Machine-learning estimates, not calculations

Cmcm YGe(001) on P6/mmm MgB2(10-10)
functional: ML-r2SCAN+rVV10
separation work: 2.57 J/m^2

fcc Cu (111)/orthorhombic Ba₂PdF₆ (111)
functional: ML-r2SCAN+rVV10
remark: this method failed a lab check: work of separation
separation work: 0.47 J/m^2

Cu3Au(111) on WSi2(101) (molybdenum disilicide structure)
functional: ML-r2SCAN+rVV10
remark: this method has passed no lab check, and failed one on pairs that react
ideal work of separation (W_sep): 3.07 J/m^2

fcc Al (111)/tetragonal CdSnP₂ (110)
functional: ML-r2SCAN+rVV10
remark: this method failed a lab check: work of separation
separation work: 1.08 J/m^2

C49 ZrSi₂ (010)/C15 HfMo₂ (100)
functional: ML-r2SCAN+rVV10
separation work: 5.33 J/m^2

P6/mmm YGa2(0001) on Cmcm CaSO4(001)
functional: ML-r2SCAN+rVV10
remark: this method failed a lab check: work of separation
separation work: 0.72 J/m^2

cubic GaAs (100)/Ruddlesden-Popper Ca₃Ti₂O₇ (100)
functional: ML-r2SCAN+rVV10
separation work: 1.24 J/m^2

cubic TaIr₃ (100)/tetragonal Cu₂HgSiTe₄ (001)
functional: ML-r2SCAN+rVV10
remark: this method failed a lab check: work of separation
separation work: 2.95 J/m^2

Pm-3m ZrRu(111) on Pnnm Pd2B(010)
functional: ML-r2SCAN+rVV10
separation work: 3.92 J/m^2

Pm-3m YPd3(100) on Fd-3m SrPd2(111)
functional: ML-r2SCAN+rVV10
separation work: 2.33 J/m^2

R-3m Y2C(0001) on P-6m2 GaSe(0001)
functional: ML-r2SCAN+rVV10
remark: this method failed a lab check: work of separation
separation work: 2.03 J/m^2

fcc Au (100)/cubic YPd₃ (111)
functional: ML-r2SCAN+rVV10
separation work: 2.96 J/m^2

NiSi (011) (MnP structure) with a Mo (110) overlayer
functional: ML-r2SCAN+rVV10
remark: this method has passed no lab check, and failed one on pairs that react
ideal work of separation (W_sep): 4.01 J/m^2

rhombohedral NaNO₃ (10-11)/α-BiNbO₄ (010)
functional: ML-r2SCAN+rVV10
separation work: 0.43 J/m^2

Ru(0001) on N-ended TaN(10−12) (tungsten carbide structure)
functional: ML-r2SCAN+rVV10
remark: this method has passed no lab check, and failed one on pairs that react
ideal work of separation (W_sep): 2.84 J/m^2

tetragonal Hf₃Ge₂ (100)/rhombohedral LiRhO₂ (0001)
functional: ML-r2SCAN+rVV10
remark: this method failed a lab check: work of separation
separation work: 2.58 J/m^2

bcc Mo (110)/hexagonal Mo₂GaC (10-10)
functional: ML-r2SCAN+rVV10
separation work: 3.22 J/m^2

monoclinic ZrSe₃ (001)/tetragonal CuAlSe₂ (110)
functional: ML-r2SCAN+rVV10
separation work: 0.39 J/m^2

antifluorite K₂Te (111)/α-SnWO₄ (010)
functional: ML-r2SCAN+rVV10
separation work: 0.69 J/m^2

hexagonal WC (10-10)/rhombohedral Pt₂Te₃ (0001)
functional: ML-r2SCAN+rVV10
separation work: 0.94 J/m^2

Pm-3m CoAl(100) on Fm-3m Co2MnGe(100)
functional: ML-r2SCAN+rVV10
separation work: 6.31 J/m^2

Pnnm PtGe2(110) on Pm-3m YbHg(110)
functional: ML-r2SCAN+rVV10
separation work: 2 J/m^2

C2/m Ni3Sn4(001) on Fd-3m Fe3O4(100)
functional: ML-r2SCAN+rVV10
separation work: 1.61 J/m^2

tetragonal TaMoN (001)/bcc Nb (110)
functional: ML-r2SCAN+rVV10
separation work: 2.73 J/m^2

cubic ScAl₃ (100)/rhombohedral NiS (11-20)
functional: ML-r2SCAN+rVV10
separation work: 2.7 J/m^2

rhombohedral Ni₃S₂ (10-11)/half-Heusler LiAlGe (110)
functional: ML-r2SCAN+rVV10
remark: this method failed a lab check: work of separation
separation work: 1.3 J/m^2

hexagonal Ta₃AlC₂ (0001)/tetragonal Hf₂Ge (101)
functional: ML-r2SCAN+rVV10
separation work: 4.24 J/m^2

sulvanite-type Cu₃TaTe₄ (110)/cubic Ag₃PO₄ (110)
functional: ML-r2SCAN+rVV10
separation work: 0.98 J/m^2

monoclinic ZnV₂O₆ (201)/cubic SrO (100)
functional: ML-r2SCAN+rVV10
separation work: 1.16 J/m^2

WC-type ZrTe (10-11)/TiO₂ (100) (P4₂/mnm)
functional: ML-r2SCAN+rVV10
remark: this method failed a lab check: work of separation
separation work: 1.65 J/m^2

tetragonal W₂B (101)/hexagonal Ti₅Si₃ (10-11)
functional: ML-r2SCAN+rVV10
separation work: 5.22 J/m^2

tetragonal Ta₂Ni (101)/tetragonal NbPd₃ (101)
functional: ML-r2SCAN+rVV10
separation work: 5.5 J/m^2